Predictions of a model fitted to DFT for materials that may not exist (not simulated directly)

According to ML-r²SCAN+D3, a-Ge7As30Te48Se15 (at.%) (remark: a learned potential made the glass) has a formation energy per atom of 0.1 eV/atom. At the ML-r2SCAN meta-GGA level, a-Si0.67Ta0.33O1.92N0.17 (remark: a learned potential made the glass) shows a formation energy per atom of -2.7 eV/atom. At the ML-r2SCAN meta-GGA level, a-La0.46Si0.41Y0.07Sr0.06O1.32N0.23 (remark: a learned potential made the glass) shows a formation energy per atom of -3.1 eV/atom. At the ML-r²SCAN+D3 level, a-Ge24Si9Te41Se26 (at.%) (remark: a learned potential made the glass) shows a formation energy per atom of -0.1 eV/atom. According to ML-r2SCAN meta-GGA, a-SiO2–La2O3–TiO2 (65.9 mol% SiO2, 22 mol% La2O3, 12.2 mol% TiO2) (remark: a learned potential made the glass) has a formation energy per atom of -3.3 eV/atom. According to ML-r2SCAN meta-GGA, amorphous Al36Mg34As19La11 oxide (remark: a learned potential made the glass) has a formation energy per atom of -2.9 eV/atom. At the ML-r2SCAN meta-GGA level, a-Y0.46Si0.32Al0.17Ti0.05O1.03N0.44 (remark: a learned potential made the glass) shows a formation energy per atom of -2.8 eV/atom. At the ML-r²SCAN+D3 level, amorphous As29Ga11Ge10Se50 (remark: a learned potential made the glass) shows a formation energy per atom of -0.2 eV/atom. According to ML-r2SCAN meta-GGA, amorphous Si68Y32 oxynitride with 5% N (remark: a learned potential made the glass) has a formation energy per atom of -3.1 eV/atom. According to ML-r2SCAN meta-GGA, amorphous Ag63Ge37 oxynitride with 25% N (remark: a learned potential made the glass) has a formation energy per atom of -1.2 eV/atom. At the ML-r2SCAN meta-GGA level, amorphous Ga65Y25Mg10 oxide (remark: a learned potential made the glass) shows a formation energy per atom of -2.7 eV/atom. At the ML-r2SCAN meta-GGA level, a-Si0.75Ca0.13Sc0.12O1.04N0.51 (remark: a learned potential made the glass) shows a formation energy per atom of -2.4 eV/atom. According to ML-r²SCAN+D3, amorphous As48Ga8Se22Te22 (remark: a learned potential made the glass) has a formation energy per atom of 0.0 eV/atom. According to ML-r2SCAN meta-GGA, a-Ga0.52Mg0.36Sc0.12O0.91N0.27 (remark: a learned potential made the glass) has a formation energy per atom of -2.1 eV/atom. According to ML-r2SCAN meta-GGA, a-La2O3–SiO2–Al2O3 (28.8 mol% La2O3, 56.1 mol% SiO2, 15.1 mol% Al2O3) (remark: a learned potential made the glass) has a formation energy per atom of -3.3 eV/atom. At the ML-r²SCAN+D3 level, a-Ge19Si6As25Se28S22 (at.%) (remark: a learned potential made the glass) shows a formation energy per atom of -0.2 eV/atom. At the ML-r2SCAN meta-GGA level, amorphous Si50Mg31Nb19 oxynitride with 20% N (remark: a learned potential made the glass) shows a formation energy per atom of -2.5 eV/atom. According to ML-r2SCAN meta-GGA, a-Al2O3–La2O3–MgO–SiO2 (45.9 mol% Al2O3, 18 mol% La2O3, 23 mol% MgO, 13.1 mol% SiO2) (remark: a learned potential made the glass) has a formation energy per atom of -3.2 eV/atom. According to ML-r2SCAN meta-GGA, amorphous Au61Ti27Si12 oxide (remark: a learned potential made the glass) has a formation energy per atom of -1.9 eV/atom. According to ML-r²SCAN+D3, a-As26Te60S14 (at.%) (remark: a learned potential made the glass) has a formation energy per atom of 0.1 eV/atom. At the ML-r²SCAN+D3 level, a-Ge11Si13Sb27S49 (at.%) (remark: a learned potential made the glass) shows a formation energy per atom of -0.3 eV/atom. At the ML-r²SCAN+D3 level, a-Ga22Ge21S57 (at.%) (remark: a learned potential made the glass) shows a formation energy per atom of -0.5 eV/atom. At the ML-r²SCAN+D3 level, a-Ge27Si10As26Se37 (at.%) (remark: a learned potential made the glass) shows a formation energy per atom of -0.1 eV/atom. At the ML-r²SCAN+D3 level, a-Ga11Ge22As15Se52 (at.%) (remark: a learned potential made the glass) shows a formation energy per atom of -0.2 eV/atom. According to ML-r2SCAN meta-GGA, a-SiO2–Al2O3–La2O3 (91.9 mol% SiO2, 6.5 mol% Al2O3, 1.6 mol% La2O3) (remark: a learned potential made the glass) has a formation energy per atom of -3.0 eV/atom. At the ML-r²SCAN+D3 level, amorphous S29Sb22Ni5Te38Se6 (remark: a learned potential made the glass) shows a formation energy per atom of -0.1 eV/atom. According to ML-r2SCAN meta-GGA, a-SiO2–Sc2O3 (95.3 mol% SiO2, 4.7 mol% Sc2O3) (remark: a learned potential made the glass) has a formation energy per atom of -3.0 eV/atom. At the ML-r²SCAN+D3 level, amorphous As25Te27S48 (remark: a learned potential made the glass) shows a formation energy per atom of 0.0 eV/atom. According to ML-r²SCAN+D3, a-Ge6Si5As30S59 (at.%) (remark: a learned potential made the glass) has a formation energy per atom of -0.2 eV/atom. According to ML-r2SCAN meta-GGA, amorphous Si56La23Ti13Ta8 oxide (remark: a learned potential made the glass) has a formation energy per atom of -3.1 eV/atom. According to ML-r²SCAN+D3, a-Ge22Si8Te46Se24 (at.%) (remark: a learned potential made the glass) has a formation energy per atom of -0.1 eV/atom. At the ML-r2SCAN meta-GGA level, a-SiO2–Al2O3–TiO2–Sc2O3 (69.4 mol% SiO2, 10.4 mol% Al2O3, 15 mol% TiO2, 5.2 mol% Sc2O3) (remark: a learned potential made the glass) shows a formation energy per atom of -3.0 eV/atom.